## SrHo2PtO5 (P4/mbm), chlorine-on-oxygen substitution
ML-r2SCAN with HSE06 band edges results
remark: further charges may be stable; 4f levels left out
(+1/0) donor level above the valence band: 2.8 eV

## ordered Mg0.25Cd0.75Te (P-43m), indium-on-cadmium substitution
ML-HSE06 results
remark: further charges may be stable
(+1/0) donor level above the valence band: 2.0 eV

## Cs2K4Ba3Ti3Se15 (I-42m), Se on Cs's site
ML-HSE06 results
remark: further charges may be stable
(+1/0) donor level above the valence band: 0.6 eV

## ZnSnSbAs (Cc), aluminum-on-zinc substitution
ML-r2SCAN+rVV10 with HSE06 band edges results
remark: further charges may be stable
(+1/0) donor level above the valence band: 0.5 eV

## ordered Hf0.25Zr0.75O2 (I-42m), manganese-on-hafnium substitution
ML-r2SCAN with HSE06 band edges results
remark: further charges may be stable
(+1/0) donor level above the valence band: 1.5 eV

## PbZrS3 (Pnma), zirconium interstitial
ML-r2SCAN+rVV10 with HSE06 band edges results
remark: further charges may be stable
(+1/0) donor level above the valence band: 1.8 eV

## ordered Cd0.75Zn0.25Te (I-42m), indium-on-cadmium substitution
ML-r2SCAN+rVV10 with HSE06 band edges results
remark: further charges may be stable
(+1/0) donor level above the valence band: 1.7 eV

## AlP (P63mc), oxygen-on-phosphorus substitution
ML-r2SCAN+rVV10 with HSE06 band edges results
remark: further charges may be stable
(+1/0) donor level above the valence band: 1.5 eV

## GeO2 (P42/nmc), germanium interstitial
ML-HSE06 results
remark: further charges may be stable
(+1/0) donor level above the valence band: 4.0 eV

## ordered Hg0.75Zn0.25S (P-43m), aluminum-on-zinc substitution
ML-HSE06 results
remark: further charges may be stable
(+1/0) donor level above the valence band: 1.0 eV

## BeGeP2 (I-42d), germanium on the phosphorus site
ML-r2SCAN with HSE06 band edges results
remark: further charges may be stable
(+1/0) donor level above the valence band: 0.1 eV

## Ba2CaBi2 (Cmc21), holmium-on-barium substitution
ML-DD-RSH-CAM results
remark: further charges may be stable; 4f levels left out
(+1/0) donor level above the valence band: 1.5 eV

## CuSrAsS (Cc), sulfur on the strontium site
ML-HSE06 results
remark: further charges may be stable
(+1/0) donor level above the valence band: 0.1 eV

## HfGeN2 (Pna21), hydrogen interstitial defect
ML-HSE06 results
remark: further charges may be stable
(+1/0) donor level above the valence band: 1.2 eV

## K2Na3Nb3O10 (Cm), interstitial O
ML-HSE06 results
remark: further charges may be stable
(+1/0) donor level above the valence band: 1.1 eV

## PbSeS (Ima2), chlorine-on-sulfur substitution
ML-DD-RSH-CAM results
remark: further charges may be stable
(+1/0) donor level above the valence band: 0.6 eV

## Sc2O3 (C2/m), vanadium-on-scandium substitution
ML-r2SCAN with HSE06 band edges results
remark: further charges may be stable
(+1/0) donor level above the valence band: 2.6 eV

## Mg2Ti3O8 (P63mc), hydrogen interstitial defect
ML-DD-RSH-CAM results
remark: further charges may be stable
(+1/0) donor level above the valence band: 4.6 eV

## K4HfS4 (P-1), potassium-site vacancy
ML-r2SCAN+rVV10 with HSE06 band edges results
remark: further charges may be stable
(+1/0) donor level above the valence band: 0.5 eV

## SrCN2 (R-3m), silicon-on-nitrogen substitution
ML-DD-RSH-CAM results
remark: further charges may be stable
(+1/0) donor level above the valence band: 2.8 eV

## As2S3 (P21/c), tin-on-arsenic substitution
ML-HSE06 results
remark: further charges may be stable
(+1/0) donor level above the valence band: 0.8 eV

## BaMoO4 (P21/c), molybdenum interstitial
ML-HSE06 results
remark: further charges may be stable
(+1/0) donor level above the valence band: 4.5 eV

## Ba3(AsO4)2 (R-3m), oxygen interstitial
ML-r2SCAN with HSE06 band edges results
remark: further charges may be stable
(+1/0) donor level above the valence band: 1.4 eV

## Sc2O2S (P63/mmc), sulfur interstitial
ML-HSE06 results
remark: further charges may be stable
(+1/0) donor level above the valence band: 0.6 eV